# Machine-learning estimates for materials that may not exist

formula, space group, functional, remark, result
melt-quenched amorphous Zr31.3Si2O66.7, -, ML-r2SCAN with HSE06's shift, a learned potential made the glass; this method failed a lab check, estimated Tauc-plot optical bandgap 5.10 eV
melt-quenched amorphous Sn22.6Ga5.7Al5.4Zn2.2O64.1, -, ML-r2SCAN+rVV10, a learned potential made the glass, density ρ 6.01 g/cm³
(102)-oriented CaTiPt surface, "P4/nmm, No. 129", ML-DFT-r2SCAN, -, meta-GGA (r2SCAN) adsorption energy for *S -3.53 eV
Sr2Pt4AgZn3, P-4m2, ML-DFT-r2SCAN, -, Drude plasma energy ħΩ_p 4.01 eV